Surrogate-model predictions

I4/mmm Mn2Au(103) on I41/amd Sn(110) by surrogate r2SCAN+rVV10 -> work of separation W<sub>sep</sub> 1.87 J/m^2
Ir(001) on YB6(111) (calcium hexaboride structure) by surrogate r2SCAN+rVV10 (remark: this method has passed no lab check, and failed one on pairs that react) -> work of separation W<sub>sep</sub> 3.86 J/m^2
film of MgAl<sub>2</sub>O<sub>4</sub>(110) on PbS(110) by surrogate r2SCAN+rVV10 -> work of separation W<sub>sep</sub> 0.91 J/m^2
film of Rh<sub>2</sub>P(111) on CaCl<sub>2</sub>(100) by surrogate r2SCAN+rVV10 (remark: this method failed a lab check: work of separation) -> work of separation W<sub>sep</sub> 0.45 J/m^2
film of NdS(100) on RbN<sub>3</sub>(112) by surrogate r2SCAN+rVV10 (remark: this method failed a lab check: work of separation) -> work of separation W<sub>sep</sub> 0.67 J/m^2
film of HfSi<sub>2</sub>(010) on Ta<sub>2</sub>AlC(0001) by surrogate r2SCAN+rVV10 -> work of separation W<sub>sep</sub> 5.21 J/m^2
P6222 NbGe2(0001) on R-3m Al4C3(0001) by surrogate r2SCAN+rVV10 (remark: this method failed a lab check: work of separation) -> work of separation W<sub>sep</sub> 1.29 J/m^2
P-3m1 Ta2C(10-10) on Pm-3m ScPt(110) by surrogate r2SCAN+rVV10 -> work of separation W<sub>sep</sub> 3.65 J/m^2
film of ZrNi<sub>3</sub>(10-10) on Mo(111) by surrogate r2SCAN+rVV10 -> work of separation W<sub>sep</sub> 4.33 J/m^2
I4/m Hf5Te4(100) on R-3m TlErS2(0001) by surrogate r2SCAN+rVV10 (remark: this method failed a lab check: work of separation) -> work of separation W<sub>sep</sub> 0.48 J/m^2
film of Cu(111) on PtGe<sub>2</sub>(010) by surrogate r2SCAN+rVV10 -> work of separation W<sub>sep</sub> 2.43 J/m^2
film of YB<sub>12</sub>(110) on ZrSiSe(001) by surrogate r2SCAN+rVV10 -> work of separation W<sub>sep</sub> 0.9 J/m^2
film of Ni<sub>3</sub>S<sub>2</sub>(01-12) on BaTe<sub>2</sub>(112) by surrogate r2SCAN+rVV10 (remark: this method failed a lab check: work of separation) -> work of separation W<sub>sep</sub> 1.41 J/m^2
R-3m HgIn(11-20) on Pmmn TaNi3(010) by surrogate r2SCAN+rVV10 -> work of separation W<sub>sep</sub> 3.25 J/m^2
Gd2Ti2O7(110) (Fd-3m) on a Cs2PtCl6(110) (Fm-3m) substrate by surrogate r2SCAN+rVV10 -> work of separation W<sub>sep</sub> 0.54 J/m^2
I4/m Nb5Te4(110) on I4/mcm Ni2B(110) by surrogate r2SCAN+rVV10 -> work of separation W<sub>sep</sub> 2.12 J/m^2